# Values estimated by a neural network for real and hypothetical materials

We ran ML-r2SCAN on In2TeO2 in C2/c and found that its electronic permittivity by r2SCAN is 7.67. We ran ML-HSEsol on CsCd₂AsTe in P4/mmm and found that its electronic permittivity is 7.60. We ran ML-r²SCAN+U and HSE06 on Ca₃CoIrO₆ in C2/c and found that its electronic permittivity is 4.50. When InSn₈AsRhO₂₂ in P-1 is calculated with ML-r2SCAN, the electronic permittivity by r2SCAN is 5.39.